Machine-learning estimates, not calculations

Q: What does estimated r2SCAN+rVV10 give for a cubic K2Pt (111)/hexagonal LaBr3 (10-10) junction?
A: The work of separation is 0.4 J/m².

Q: What does estimated r2SCAN+rVV10 give for P63/mmc Co(10-11) on R-3m Bi(01-12)?
A: The work of separation is 2.4 J/m².